Machine-learning estimates for known or invented materials (not simulated directly)

According to ML-r2SCAN, amorphous Ni59Ge24Hf17 oxide (remark: a learned potential made the glass) has a static relative permittivity of 12.
At the ML-r2SCAN level, amorphous Si65Zr26Y9 oxynitride with 87% N (remark: a learned potential made the glass) shows a static relative permittivity of 15.
At the ML-r2SCAN level, amorphous Si$_{0.41}$Te$_{0.33}$Se$_{0.26}$ (remark: a learned potential made the glass) shows a static relative permittivity of 9.
According to ML-r2SCAN, amorphous tin lanthanum titanium oxynitride (La/(Sn+La+Ti) = 0.47, Ti/(Sn+La+Ti) = 0.06, N/(N+O) = 0.19) (remark: a learned potential made the glass) has a static relative permittivity of 22.
At the ML-r2SCAN level, amorphous hafnium aluminum titanium oxynitride (Al/(Hf+Al+Ti) = 0.13, Ti/(Hf+Al+Ti) = 0.09, N/(N+O) = 0.17) (remark: a learned potential made the glass) shows a static relative permittivity of 21.
According to ML-r2SCAN, amorphous zirconium yttrium oxynitride (Y/(Zr+Y) = 0.44, N/(N+O) = 0.18) (remark: a learned potential made the glass) has a static relative permittivity of 23.
At the ML-r2SCAN level, amorphous SnInGaO$_{x}$ (Sn:In:Ga = 52:27:21) (remark: a learned potential made the glass) shows a static relative permittivity of 15.
According to ML-r2SCAN, amorphous silicon boron oxynitride (B/(Si+B) = 0.44, N/(N+O) = 0.1) (remark: a learned potential made the glass) has a static relative permittivity of 3.9.